Surrogate-model predictions

At the ML-predicted r²SCAN+rVV10 level, a film of SrF2(111) on InS(010) shows a work of separation W_sep of 0.33 J/m2. At the ML-predicted r²SCAN+rVV10 level, a film of Al(111) on BeS(110) (remark: this method failed a lab check: work of separation) shows a work of separation W_sep of 0.35 J/m2. According to ML-predicted r²SCAN+rVV10, a film of Pd2Si(0001) on Ru(10-10) has a work of separation W_sep of 4.11 J/m2. At the ML-predicted r²SCAN+rVV10 level, a film of V(110) on TiSi2(001) [Fddd] shows a work of separation W_sep of 5.05 J/m2. According to ML-predicted r²SCAN+rVV10, a film of Ta5B6(010) on Zr5Ge3(10-10) has a work of separation W_sep of 4.46 J/m2. At the ML-predicted r²SCAN+rVV10 level, a film of BiOCl(001) on RuAl2(001) shows a work of separation W_sep of 0.44 J/m2. At the ML-predicted r²SCAN+rVV10 level, a film of MnGa(001) on YIr2(111) shows a work of separation W_sep of 3.66 J/m2. According to ML-predicted r²SCAN+rVV10, a film of Pt(100) on Ni2Ge(001) has a work of separation W_sep of 4.13 J/m2. According to ML-predicted r²SCAN+rVV10, a film of TaRu(110) on CrB4(001) has a work of separation W_sep of 4.73 J/m2. According to ML-predicted r²SCAN+rVV10, Pm-3m LaMg(110) on Pn-3m SiC2N4(110) (remark: this method failed a lab check: work of separation) has a work of separation W_sep of 1.58 J/m2. At the ML-predicted r²SCAN+rVV10 level, a film of AuZn(100) on BaF2(110) (remark: this method failed a lab check: work of separation) shows a work of separation W_sep of 0.59 J/m2. At the ML-predicted r²SCAN+rVV10 level, a film of Y4C5(110) on Ag2BaSnS4(001) (remark: this method failed a lab check: work of separation) shows a work of separation W_sep of 1.41 J/m2. According to ML-predicted r²SCAN+rVV10, a film of WSe2(0001) on NaLuS2(0001) has a work of separation W_sep of 0.27 J/m2. At the ML-predicted r²SCAN+rVV10 level, a film of GaSb(100) on ZnFe2O4(100) shows a work of separation W_sep of 1.82 J/m2. At the ML-predicted r²SCAN+rVV10 level, a film of PrH2(111) on NdCd(111) shows a work of separation W_sep of 1.55 J/m2. According to ML-predicted r²SCAN+rVV10, a film of NaInSe2(01-12) on Pr2O2Te(101) has a work of separation W_sep of 0.45 J/m2. According to ML-predicted r²SCAN+rVV10, a film of NiB(010) on tetragonal YSi2(001) has a work of separation W_sep of 2.51 J/m2. According to ML-predicted r²SCAN+rVV10, a film of YH2(111) on V2B3(111) has a work of separation W_sep of 2.14 J/m2. According to ML-predicted r²SCAN+rVV10, a film of Al(111) on RbO(011) (remark: this method failed a lab check: work of separation) has a work of separation W_sep of 0.38 J/m2. At the ML-predicted r²SCAN+rVV10 level, P42/mnm TaO2(110) on Fm-3m Ag(111) shows a work of separation W_sep of 0.92 J/m2. According to ML-predicted r²SCAN+rVV10, a film of TiGe2(111) on Ti2AlC(0001) has a work of separation W_sep of 3.78 J/m2. At the ML-predicted r²SCAN+rVV10 level, Fm-3m NbN(100) on Pm-3m CsBr(100) (remark: this method failed a lab check: work of separation) shows a work of separation W_sep of 0.49 J/m2. According to ML-predicted r²SCAN+rVV10, a film of TiGa3(001) on ErAs(100) has a work of separation W_sep of 1.56 J/m2. According to ML-predicted r²SCAN+rVV10, a film of V3Ge(111) on Ba3V2O8(0001) (remark: this method failed a lab check: work of separation) has a work of separation W_sep of 1.04 J/m2. At the ML-predicted r²SCAN+rVV10 level, a film of WC(10-10) on Na(110) shows a work of separation W_sep of 1.71 J/m2. At the ML-predicted r²SCAN+rVV10 level, a film of Li2AgSb(100) on MgO(100) shows a work of separation W_sep of 0.7 J/m2. According to ML-predicted r²SCAN+rVV10, a film of LaCd(100) on Rb2PtC2(10-10) (remark: this method failed a lab check: work of separation) has a work of separation W_sep of 0.31 J/m2. At the ML-predicted r²SCAN+rVV10 level, a film of AlPO4(10-10) on ZnPtF6(01-12) shows a work of separation W_sep of 1.06 J/m2. According to ML-predicted r²SCAN+rVV10, Cmcm CaAg(001) on Pm-3m ScAl3(111) has a work of separation W_sep of 1.69 J/m2. According to ML-predicted r²SCAN+rVV10, a film of FeRh(100) on YB2(11-20) has a work of separation W_sep of 3.55 J/m2. According to ML-predicted r²SCAN+rVV10, P21/m ZrS3(001) on Fm-3m Cs2TeCl6(110) has a work of separation W_sep of 0.16 J/m2. At the ML-predicted r²SCAN+rVV10 level, Fm-3m CdF2(110) on R-3 ZnPdF6(0001) shows a work of separation W_sep of 0.43 J/m2.